ML estimates (not calculations):

formula  method  φBn [eV]
B-type pentoxide-structured niobium pentoxide (111)/vanadium(110) interface  ML-r2SCAN+rVV10 with HSE06 band edges  0.3
β-NaFeO2-structured lithium gallate (010)/yttrium(0001) interface  ML-r2SCAN+rVV10 with HSE06 band edges  0.7
Hf-terminated orthorhombic perovskite-structured strontium hafnate (101)/iron(110) interface  ML-r2SCAN+rVV10 with HSE06 band edges  2.4
Pb-terminated tetragonal perovskite-structured lead titanate (100)/strontium(111) interface  ML-r2SCAN+rVV10 with HSE06 band edges  0.5
rock salt-structured barium oxide (110)/bismuth(0001) interface  ML-r2SCAN+rVV10 with HSE06 band edges  0.9
rock salt-structured calcium oxide (110)/vanadium(110) interface  ML-r2SCAN+rVV10 with HSE06 band edges  1.2
Ce(001) on Sc2Si2O7(110) (thortveitite structure)  ML-r2SCAN+rVV10 with HSE06 band edges  1.2
lithium niobate-structured lithium tantalate (10−10)/aluminum(001) interface  ML-r2SCAN+rVV10 with HSE06 band edges  0.7
Ni(001) on Ga2O3(100) (β-gallia structure)  ML-r2SCAN+rVV10 with HSE06 band edges  0.5
silicon nitride (0001) (β-silicon nitride type)/iridium(111) interface  ML-r2SCAN+rVV10 with HSE06 band edges  4.3
Al(111) on MgWO4(010) (wolframite structure)  ML-r2SCAN+rVV10 with HSE06 band edges  0.4
orthorhombic perovskite-structured sodium tantalate (120)/aluminum(111) interface  ML-r2SCAN+rVV10 with HSE06 band edges  -0.2
Rh(001) on LiNbO3(11−20) (lithium niobate structure)  ML-r2SCAN+rVV10 with HSE06 band edges  1.4
Zn(0001) on Ti-ended PbTiO3(100) (tetragonal perovskite structure)  ML-r2SCAN+rVV10 with HSE06 band edges  0.8
scheelite-structured calcium tungstate (001)/silver(001) interface  ML-r2SCAN+rVV10 with HSE06 band edges  1.0
wolframite-structured magnesium tungstate (010)/calcium(001) interface  ML-r2SCAN+rVV10 with HSE06 band edges  0.4
zabuyelite-structured lithium carbonate (001)/bismuth(0001) interface  ML-r2SCAN+rVV10 with HSE06 band edges  3.8
Ta(110) on Sc2O3(110) (bixbyite structure)  ML-r2SCAN+rVV10 with HSE06 band edges  1.5
monazite-structured lanthanum phosphate (010)/titanium aluminide (101) interface  ML-r2SCAN+rVV10 with HSE06 band edges  2.8
lithium metasilicate-structured lithium metasilicate (100)/rhodium(001) interface  ML-r2SCAN+rVV10 with HSE06 band edges  3.4
rock salt-structured lithium fluoride (001)/titanium aluminide (101) interface  ML-r2SCAN+rVV10 with HSE06 band edges  5.2
Mg-terminated cubic perovskite-structured potassium magnesium fluoride (001)/CuPd(110) interface  ML-r2SCAN+rVV10 with HSE06 band edges  4.9
orthorhombic perovskite-structured yttrium orthoaluminate (100)/Cu3Au(111) interface  ML-r2SCAN+rVV10 with HSE06 band edges  3.5
monazite-structured lanthanum phosphate (010)/iridium(111) interface  ML-r2SCAN+rVV10 with HSE06 band edges  4.3
Zr-terminated orthorhombic perovskite-structured calcium zirconate (010)/zinc(0001) interface  ML-r2SCAN+rVV10 with HSE06 band edges  2.1
fluorite-structured thorium dioxide (111)/palladium(001) interface  ML-r2SCAN+rVV10 with HSE06 band edges  3.1
scheelite-structured barium tungstate (001)/copper(001) interface  ML-r2SCAN+rVV10 with HSE06 band edges  1.9
scheelite-structured YLF(101)/antimony(0001) interface  ML-r2SCAN+rVV10 with HSE06 band edges  4.5
orthorhombic perovskite-structured sodium tantalate (001)/tin(100) interface  ML-r2SCAN+rVV10 with HSE06 band edges  0.1
monoclinic tungsten trioxide-structured tungsten trioxide (001)/iridium(111) interface  ML-r2SCAN+rVV10 with HSE06 band edges  0.3
TiO2-terminated cubic perovskite-structured strontium titanate (001)/palladium(111) interface  ML-r2SCAN+rVV10 with HSE06 band edges  0.8
Sn-terminated orthorhombic perovskite-structured strontium stannate (010)/titanium nitride (001) interface  ML-r2SCAN+rVV10 with HSE06 band edges  0.0